Machine-learning estimates, not calculations

CoPt(001) on TiSi(210) | ML-r2SCAN+rVV10 | work of interfacial separation: 4.2 J/m²
F-43m InAs(100) on F-43m HfPdSn(100) | ML-r2SCAN+rVV10 | work of interfacial separation: 2.5 J/m²
La(001)/LaInO3(001) (orthorhombic perovskite structure) interface | ML-r2SCAN+rVV10 (remark: this method failed a lab check: a work of adhesion's change between two substrates) | work of separation (WoS): 3.1 J/m²
Nb6C5(021) on Os(0001) | ML-r2SCAN+rVV10 | work of interfacial separation: 4 J/m²
BaB2Se6(001) on TmNiSb(110) | ML-r2SCAN+rVV10 | work of interfacial separation: 1.1 J/m²
TiAl3(112) on monoclinic MoO2(10-1) | ML-r2SCAN+rVV10 | work of interfacial separation: 2.8 J/m²
Fe(111) on Cu(110) | ML-r2SCAN+rVV10 | work of interfacial separation: 4 J/m²
FeAs2(010) on BaCO3(100) | ML-r2SCAN+rVV10 | work of interfacial separation: 0.7 J/m²
Au(111) on Pd5B2(201) | ML-r2SCAN+rVV10 | work of interfacial separation: 2.7 J/m²
NiTe2(0001) on PtSi(011) | ML-r2SCAN+rVV10 | work of interfacial separation: 1.1 J/m²
I4/mmm Pt2Si(112) on P63/mmc Os(10-10) | ML-r2SCAN+rVV10 | work of interfacial separation: 4.1 J/m²
SmRh(110) on LaCd(100) | ML-r2SCAN+rVV10 | work of interfacial separation: 2.2 J/m²
TaO2(100) on CsCuO(100) | ML-r2SCAN+rVV10 (remark: this method failed a lab check: work of separation) | work of interfacial separation: 0.6 J/m²
TbMg(111) on IrO2(101) | ML-r2SCAN+rVV10 | work of interfacial separation: 5.3 J/m²
SiC(110) (F-43m) on MgTe(10-10) | ML-r2SCAN+rVV10 | work of interfacial separation: 1.1 J/m²
PdSb2(100) on Hf2S(10-12) | ML-r2SCAN+rVV10 | work of interfacial separation: 2.5 J/m²
Fe(110)/Al2O3(11−20) (corundum structure) interface | ML-r2SCAN+rVV10 (remark: this method failed a lab check: a work of adhesion's change between two substrates) | work of separation (WoS): 2 J/m²
Ta2GaC(0001) on Zr2Ni(101) | ML-r2SCAN+rVV10 | work of interfacial separation: 3.9 J/m²
Cr3Si(100) on MgTe(10-10) | ML-r2SCAN+rVV10 (remark: this method failed a lab check: work of separation) | work of interfacial separation: 1.4 J/m²
NdTe(100) on Cu2CdSiTe4(001) | ML-r2SCAN+rVV10 (remark: this method failed a lab check: work of separation) | work of interfacial separation: 0.9 J/m²
tetragonal BaTiO3(100) on CaGeN2(001) | ML-r2SCAN+rVV10 | work of interfacial separation: 2.2 J/m²
R-3m KPrO2(10-14) on Fm-3m PbS(100) | ML-r2SCAN+rVV10 | work of interfacial separation: 0.5 J/m²
Ni3Sn4(001) on SiSe2(010) | ML-r2SCAN+rVV10 (remark: this method failed a lab check: work of separation) | work of interfacial separation: 0.5 J/m²
Ca(111)/LaGaO3(100) (orthorhombic perovskite structure) interface | ML-r2SCAN+rVV10 (remark: this method failed a lab check: a work of adhesion's change between two substrates) | work of separation (WoS): 2 J/m²